These calculated values have been blurred a little, so none is exact.

Using approximate HSE06 hybrid DFT, we find that the partitioning energy (bulk AlN minus bulk GaN) for Sb_N at the AlN/GaN(0001) interface (2.85×10¹⁴ cm⁻²) is about 1.82 eV.
In approximate r2SCAN meta-GGA, the E(impurity in Ge) − E(impurity in Si) associated with N in place of Ge or Si at the interface of Ge on Si(110) (1.59×10¹⁴ per cm²) (remark: another sort of site lies lower) is about 0.44 eV.
According to approximate HSE06 hybrid DFT, the partitioning energy (bulk Si0.5Ge0.5 minus bulk Si) for O_i at the Si0.5Ge0.5/Si(110) heterointerface (1.19×10¹⁴ cm⁻²) (remark: the alloy is an ordered stand-in) equals -0.11 eV.
The predicted partitioning energy (bulk Si0.5Ge0.5 minus bulk Si) for Bi in place of Ge or Si at the interface of Si0.5Ge0.5 on Si(111) (1.95×10¹⁴ per cm²) (remark: the alloy is an ordered stand-in), using approximate r2SCAN meta-GGA, is about 0.1 eV.
The approximate HSE06 hybrid DFT functional places the partitioning energy (bulk AlN minus bulk GaN) for substitutional In on the Al or Ga site at the AlN/GaN(0001) heterointerface (2.85×10¹⁴ cm⁻²) at 0.00 eV.
With approximate HSE06 hybrid DFT, the partitioning energy (bulk Si0.5Ge0.5 minus bulk Si) for C_Ge or C_Si at the Si0.5Ge0.5/Si(001) interface (1.69×10¹⁴ cm⁻²) (remark: the alloy is an ordered stand-in) is 0.06 eV.
For reference, the approximate r2SCAN meta-GGA dopant energy in bulk Ge relative to bulk Si0.25Ge0.75 for thallium replacing germanium or silicon at the interface between the Ge layer and the Si0.25Ge0.75(001) substrate (1.59×10¹⁴ cm⁻²) (remark: the alloy is an ordered stand-in) is -0.15 eV.
If you need the E(impurity in Ge) − E(impurity in Si) for Zn in place of Ge or Si at the interface of Ge on Si(111) (1.95×10¹⁴ per cm²), approximate r2SCAN meta-GGA gives about -0.85 eV.
The approximate r2SCAN meta-GGA value of the partitioning energy (bulk Si0.5Ge0.5 minus bulk Si) for Li_i at the Si0.5Ge0.5/Si(001) heterointerface (1.69×10¹⁴ cm⁻²) (remark: the alloy is an ordered stand-in) is -0.08 eV.
